Machine-learning estimates, not calculations

TaTe₂(201̄) on top of MnPt(101)
functional: estimated r2SCAN+rVV10
work of separation: 1.17 J m-2

R-3m Bi2Te2Se(0001) on P-3m1 Ge2As2Te5(0001)
functional: estimated r2SCAN+rVV10
work of separation: 0.31 J m-2

Pt(100) on top of ScPd₃(100)
functional: estimated r2SCAN+rVV10
work of separation: 5.47 J m-2

I41/amd ThSiO4(110) on P42/mnm Bi2MgO6(100)
functional: estimated r2SCAN+rVV10
work of separation: 2.13 J m-2

ThRh₃(100) on top of BaMoO₄(001)
functional: estimated r2SCAN+rVV10
remark: this method failed a lab check: work of separation
work of separation: 1.18 J m-2

HgCdTe₂(001) [zincblende (100)] on top of MgSe₂(100)
functional: estimated r2SCAN+rVV10
work of separation: 0.47 J m-2

P63/mmc Ta3AlC2(0001) on R-3m KLaTe2(11-20)
functional: estimated r2SCAN+rVV10
remark: this method failed a lab check: work of separation
work of separation: 1.42 J m-2

BaPbO₃(110) on top of RbDyO₂(0001)
functional: estimated r2SCAN+rVV10
work of separation: 0.84 J m-2

cubic GaN(110) on top of MgCl₂(0001)
functional: estimated r2SCAN+rVV10
work of separation: 0.27 J m-2

Fd-3m Lu2Ti2O7(110) on Pm-3m TlBr(110)
functional: estimated r2SCAN+rVV10
work of separation: 0.47 J m-2

monoclinic MoO₂(100) on top of Ta₂C(0001)
functional: estimated r2SCAN+rVV10
work of separation: 3.79 J m-2

SrMg(110) on top of Sm₂O₂Te(103)
functional: estimated r2SCAN+rVV10
remark: this method failed a lab check: work of separation
work of separation: 1.08 J m-2

Mo(110) on delafossite-structured PtCoO₂(112̄0)
functional: estimated r2SCAN+rVV10
remark: this method has passed no lab check, and failed one on pairs that react
work of separation: 3.88 J m-2

Cmcm TiSi2(010) on Pnnm CaBr2(010)
functional: estimated r2SCAN+rVV10
remark: this method failed a lab check: work of separation
work of separation: 0.6 J m-2

LaGaO₃(110) on top of Sr₃P₂O₈(0001)
functional: estimated r2SCAN+rVV10
work of separation: 1.28 J m-2

YGe(001) on top of SiC(100) [F4̄3m]
functional: estimated r2SCAN+rVV10
remark: this method failed a lab check: work of separation
work of separation: 3.56 J m-2